Estimates, from a fitted model

# ML-estimated band gap energy [electronvolts]; ML-estimated Young's modulus [GPa]
Nd0.99In0.01ClO | 4.6, 110
Rb0.08Cs0.92CeS2 | 2.6, 52
YbHo0.2Ce0.8S3 | 1.5, 90
LuLiSe2 | 2.9, 71
NaInSn2Se6 | 1.8, 32
RbSnSb | 0.50, 32
InP0.75Sb0.25 | 0.9, 75
LaCa2Se3Cl | 2.8, 64
AuH3NCl3 | 2.9, 13
Cd12Ge17Fe8O58 | 2.7, 130
MgAgSbS4 (No. 7) | 2.0, 44
GaNaSe2 | 2.9, 37
Zn2GeCSe2O8 | 4.5, 57
Nb2Li3BS11 | 2.1, 35
Yb0.16Tm0.84VO4 | 3.7, 140
Cs0.004Cu0.006Bi2S3 | 1.2, 48